Machine-learning estimates for possibly hypothetical materials (not calculations)

compound & symmetry & case & method & remark & result \\
\hline
trigonal Y2Bi4S9 & P-3c1 & - & ML-r2SCAN+rVV10 & - & mean electron mass 0.74 electron masses \\
amorphous HfO2 with a Ru3Os metal gate & - & - & ML-r2SCAN & a learned potential made the glass & unrelaxed work of separation 2.07 J/m² \\
rhombohedral SeSr3CdZn3Sn19 & R3m & - & ML-r2SCAN+rVV10 & - & energy of formation -0.23 eV per atom \\
amorphous HfO2 with a crystalline IrNb metal gate & - & - & ML-r2SCAN & a learned potential made the glass & unrelaxed work of separation 3.78 J/m² \\
VCoNiRh & Pmmm & - & ML-r2SCAN & - & plasma frequency 3.91 eV \\
amorphous lanthanum gallium oxynitride (Ga/(La+Ga) = 0.37, N/(N+O) = 0.4) & - & - & ML-r2SCAN+rVV10 & a learned potential made the glass & density 5.99 g/cm³ \\
cubic Mg & Fm-3m & dilute Ba dopant & ML-r2SCAN & - & heat of solution from its element 1.47 eV \\
GaAs0.75Sb0.25/In0.6875Ga0.3125As0.375P0.625 on InP(110) & - & - & ML-HSE06 with spin–orbit coupling & this method failed a lab check & electron barrier from the first layer into the second -0.01 eV \\
hexagonal SrCa2Ge6 & P6/mmm & - & ML-r2SCAN & - & energy of formation -0.41 eV per atom \\
orthorhombic Hg3Te2S & Imm2 & - & ML-r2SCAN+rVV10 & - & plasma frequency 0.46 eV \\
TaN(100)–MoSi2N4 monolayer interface & - & - & ML-r2SCAN+rVV10 & - & unrelaxed work of separation 0.85 J/m² \\
triclinic YMgO(AsO4) & P-1 & - & ML-r2SCAN & - & electronic permittivity 3.30 \\
P-4m2 InGaAs2(100) [zincblende (110)] on Fm-3m BaTe(100) & - & - & ML-r2SCAN+rVV10 with HSE06 band edges & - & valence offset (film less substrate) 0.58 eV \\
rhombohedral CoTi4(PO4)6 & R-3 & - & ML-r2SCAN+U and HSE06 & - & static permittivity 11.9 \\
amorphous SiO2/HfO2 stack with an oxide layer whose cations are 75% cesium and 25% titanium & - & - & ML-r2SCAN & a learned potential made the glass; this method failed a lab check; the HfO2 is largely crystalline & threshold shift -1.722 V \\
triclinic Nb2SnHF11 & P1 & - & ML-r2SCAN+rVV10 & - & mean electron mass 12.7 electron masses \\